# Surrogate-model predictions for known or invented materials (not simulated directly)

NaMg7O4 (R3m); ML-r2SCAN; formation enthalpy: -1.88 eV atom⁻¹